A fitted model's guesses for materials that may not exist (not simulated directly).

AgIn(MoO4)2 (space group P-1) by ML-r2SCAN => predicted band-gap deformation potential dE_g/d ln V 3.45 eV
Sr2GeO4 (space group Pnma) by ML-r2SCAN => predicted band-gap deformation potential dE_g/d ln V -3.65 eV
Li4Ni3Ti2O9 (space group C2/m) by ML-r2SCAN => predicted band-gap deformation potential dE_g/d ln V 1.52 eV
Y3SbO7 (space group P-1) by ML-r²SCAN+U => predicted band-gap deformation potential dE_g/d ln V -5.01 eV
GaTiSbO6 (space group P42nm) by ML-r2SCAN => predicted band-gap deformation potential dE_g/d ln V -2.46 eV
BaAsO3 (space group C2/m) by ML-r2SCAN => predicted band-gap deformation potential dE_g/d ln V -0.80 eV
CsK2Ho6Ag9Te15 (space group P-1) by ML-r²SCAN+rVV10 (remark: 4f levels left out) => predicted band-gap deformation potential dE_g/d ln V 2.71 eV
Cr(N2Cs5)2(SO4)2 (space group P-1) by ML-r²SCAN+rVV10 => predicted band-gap deformation potential dE_g/d ln V -1.86 eV
NiCrF5 (space group C2/c) by ML-r²SCAN+U => predicted band-gap deformation potential dE_g/d ln V -1.21 eV
Ca6Mg3Ge4O17 (space group Fmm2) by ML-r2SCAN => predicted band-gap deformation potential dE_g/d ln V -4.87 eV
Hg3V4(AsO4)6 (space group P-1) by ML-r²SCAN+U => predicted band-gap deformation potential dE_g/d ln V 0.51 eV
EuAl2Se4 (space group Cccm) by ML-r²SCAN+rVV10 => predicted band-gap deformation potential dE_g/d ln V 2.45 eV
lithium tantalum niobium oxide (Li2TaNbO6) (space group P4mm) by ML-r2SCAN => predicted band-gap deformation potential dE_g/d ln V 0.14 eV
La2Al6Ga2O15 (space group P-31m) by ML-r2SCAN => predicted band-gap deformation potential dE_g/d ln V -6.13 eV
Ca2SbCl (space group R-3m) by ML-r²SCAN+rVV10 => predicted band-gap deformation potential dE_g/d ln V 2.40 eV
radium tin oxide (RaSn2O3) (space group I41/amd) by ML-r2SCAN => predicted band-gap deformation potential dE_g/d ln V 2.38 eV
ordered Sn0.5Si0.5S2 (space group C2/m) by ML-r²SCAN+rVV10 => predicted band-gap deformation potential dE_g/d ln V 1.52 eV
CsGd(SiO3)2 (space group P-1) by ML-r2SCAN => predicted band-gap deformation potential dE_g/d ln V -4.57 eV
MgYSi4N7 (space group P-1) by ML-r2SCAN => predicted band-gap deformation potential dE_g/d ln V -3.32 eV
yttrium aluminum iridium oxide (YAlIrO6) (space group P-31c) by ML-r2SCAN => predicted band-gap deformation potential dE_g/d ln V 0.82 eV
Y2Mn7Mo3O23 (space group I4/mcm) by ML-r²SCAN+U => predicted band-gap deformation potential dE_g/d ln V 2.75 eV
LaYBi2Se2O4 (space group C2/m) by ML-r2SCAN => predicted band-gap deformation potential dE_g/d ln V -0.71 eV
magnesium zirconium oxide (MgZrO3) (space group P4mm) by ML-r2SCAN => predicted band-gap deformation potential dE_g/d ln V -0.14 eV
TlC2N7O6 (space group P-1) by ML-r2SCAN => predicted band-gap deformation potential dE_g/d ln V 2.06 eV
rubidium palladium fluoride (Rb3PdF7) (space group Cm) by ML-r2SCAN => predicted band-gap deformation potential dE_g/d ln V 0.06 eV
ReSeO (space group F-43m) by ML-r2SCAN => predicted band-gap deformation potential dE_g/d ln V -0.21 eV
ordered Hf0.4Ti0.6O2 (space group Cm) by ML-r2SCAN => predicted band-gap deformation potential dE_g/d ln V -2.02 eV
radium strontium sulfide (Ra2SrS3) (space group Immm) by ML-r²SCAN+rVV10 => predicted band-gap deformation potential dE_g/d ln V 1.95 eV
strontium sodium zirconium fluoride (SrNa2ZrF8) (space group Pmmm) by ML-r2SCAN => predicted band-gap deformation potential dE_g/d ln V -1.37 eV
Sr3O(CO4) (space group I4/mcm) by ML-r2SCAN => predicted band-gap deformation potential dE_g/d ln V -2.20 eV
barium manganese ruthenium oxide (Ba3Mn2RuO9) (space group Cm) by ML-r²SCAN+U => predicted band-gap deformation potential dE_g/d ln V 1.14 eV
Fr5Cs5Rb6F16 (space group R-3m) by ML-r2SCAN => predicted band-gap deformation potential dE_g/d ln V -3.17 eV